MoN$_{30}$Nb$_{6}$Zr$_{18}$ (space group Fm$\bar{3}$m) was studied in ML-DFT (r2SCAN), where its ω$_{p}$ equals 3.37 eV. A (001) slab of Nb$_{2}$Si$_{2}$Sr (space group I4/mmm) was studied in ML-DFT (PBEsol), where its work function Φ equals 1.98 eV. Within ML-r2SCAN+U, Al$_{2}$CeO$_{6}$Ta (space group C2) is found to have an effective mass of holes of 13.9 m_e. AlBa$_{2}$Se$_{4}$ (space group P2$_{1}$/c) was studied in ML-hybrid DFT (HSE06), where its high-frequency dielectric constant equals 5.31.